ordered GaAs0.5P0.5 in No. 115, point defect H_i, in the growth environment that most promotes this defect / ML-r²SCAN with HSE06 band edges (remark: further charges may be stable) / formation energy with Fermi level at valence band top (charge +1) 1.3 eV
Cd2Pd3Se8 in No. 55, point defect Ge_Cd, in the growth environment that most promotes this defect / ML-r²SCAN with HSE06 band edges (remark: further charges may be stable) / formation energy with Fermi level at valence band top (charge +1) 0.4 eV
BaS3Te in No. 62, point defect P_S, in the growth environment that most promotes this defect / ML-r²SCAN+rVV10 with HSE06 band edges (remark: further charges may be stable) / formation energy with Fermi level at valence band top (charge +1) 2.3 eV
BaSe3Te in No. 62, point defect V_Te, in the growth environment that most promotes this defect / ML-r²SCAN+rVV10 with HSE06 band edges (remark: further charges may be stable) / formation energy with Fermi level at valence band top (charge +1) 0.7 eV
CaFe2O4-type strontium scandate, point defect Zr_Sc, in the growth environment that most promotes this defect / ML-r²SCAN with HSE06 band edges (remark: further charges may be stable) / formation energy with Fermi level at valence band top (charge +1) -4.0 eV
Ba2BiInSe5 in No. 36, point defect Cu_i, in the growth environment that most promotes this defect / ML-r²SCAN+rVV10 with HSE06 band edges (remark: further charges may be stable) / formation energy with Fermi level at valence band top (charge +1) -0.2 eV
AlNaSe2 in No. 33, point defect I_Se, in the growth environment that most promotes this defect / ML-r²SCAN+rVV10 with HSE06 band edges (remark: further charges may be stable) / formation energy with Fermi level at valence band top (charge +1) -1.0 eV
CuGeS7Y3 in No. 173, point defect Zr_Y, in the growth environment that most promotes this defect / ML-r²SCAN with HSE06 band edges (remark: further charges may be stable) / formation energy with Fermi level at valence band top (charge +1) -0.5 eV
TaRuAs in F-43m, F on As's site, in the growth that favours it most / ML-r²SCAN with HSE06 band edges (remark: further charges may be stable) / formation energy with Fermi level at valence band top (charge +1) 4.6 eV
ErLiO2 in No. 166, point defect V_Er, in the growth environment that most promotes this defect / ML-r²SCAN with HSE06 band edges (remark: further charges may be stable) / formation energy with Fermi level at valence band top (charge +1) 4.3 eV
CdCuP4SiTe in No. 15, point defect V_Si, in the growth environment that most promotes this defect / ML-r²SCAN with HSE06 band edges (remark: further charges may be stable) / formation energy with Fermi level at valence band top (charge +1) 1.9 eV
BaC2CaS6 in No. 11, point defect Ca_Ba, in the growth environment that most promotes this defect / ML-r²SCAN with HSE06 band edges (remark: further charges may be stable) / formation energy with Fermi level at valence band top (charge +1) 0.1 eV